Predictions of a model fitted to DFT for real and hypothetical materials (not calculations):

SrLa(BO$_{3}$)$_{2}$ (C2/c, No. 15) by ML-r2SCAN meta-GGA => G-modulus 26 GPa
LaNi3AuGa (P2/m) by ML-r2SCAN meta-GGA => G-modulus 51 GPa